1. NiSrGe (space group Pnma, #62): ML-r2SCAN absorption of a small sphere in water (700 to 1350 nm) 7.98 μm²/μm³
2. BeV3Pd5 (space group P63/mcm, #193): ML-r2SCAN width of hyperbolic range 0.000 eV
3. Co2HgP2O8 (space group P-1, #2): ML-r2SCAN+U and HSE06 birefringence 0.105
4. Sr2GaPN4 (space group I-4): ML-HSE06 net moment 0.000 μB per atom
5. CsCoOTe (space group P63mc): ML-r2SCAN+rVV10 elastic constant (C44) 10.9 GPa
6. WZn2AgO6 (space group P1, #1): ML-r2SCAN + spin-orbit coupling r2SCAN gap with the coupling 0.57 eV
7. SnMg8 (space group Cmcm, #63): ML-r2SCAN elastic constant (C44) 20.8 GPa
8. Ba2NiCuP (space group P4/mmm): ML-r2SCAN reflectance (633 nm) 42.2 %
9. Mn7Cu11S21 (space group F-43m): ML-r2SCAN mean sound speed 2.55 km/s
10. Ca3Ni4Al4 (space group I-43m): ML-r2SCAN states at the Fermi level 0.468 per eV per atom
11. Sc3O3As (space group R-3m, #166), T/K = 300: ML-r2SCAN frequency below which heat is carried (90%) 233 cm-1
12. Cu3FeScSb (space group P4/mmm, #123): ML-r2SCAN reflectance (550 nm) 53.3 %
13. Ru3Nb2As2 (space group C2/m, #12): ML-r2SCAN universal anisotropy index 0.35
14. Sb2Te3(0001) [R-3m] deposited on NaMgF3(001) [Pnma]: ML-r2SCAN+rVV10 interface dipole -0.06 eV
15. GaInO3 (space group P63/mmc, #194), Ge substitutional on Ga: ML-r2SCAN, against HSE06's band edges defect's deepest level, from the nearer band edge 0.342 eV
16. BaGaCuPtAu (space group P21/m): ML-r2SCAN colour CIELAB (L*) 77.5
17. Cr3RbO4Br2 (space group Amm2, #38): ML-r2SCAN shifted to the HSE06 gap + spin-orbit coupling refractive index at 589 nm 2.02
18. Fe4GeAs2S (space group P4mm, #99): ML-r2SCAN least unscreened plasma energy over polarisations 1.46 eV
19. Sc7Al4ZnGa4Pd16 (space group P-1): ML-r2SCAN reflectance (650 nm) 55.4 %
20. KF(100) [Fm-3m]/Nb2O5(001) [C2/c] interface: ML-r2SCAN+rVV10 with HSE06 band edges conduction offset (film less substrate) 3.33 eV
21. Ga4Pt7La3 (space group C2/m, #12): ML-r2SCAN interband ε2 (0.5 eV) 71
22. ScSi3B3Mo2 (space group Immm, #71): ML-r2SCAN mean sound speed 5.88 km/s
23. C20H28CoN4O12 (space group P-1, #2): ML-r2SCAN elastic constant (C13) 17 GPa
24. Zr2CaF11 (space group Ibam, #72): ML-r2SCAN states at the Fermi level 0.75 per eV per atom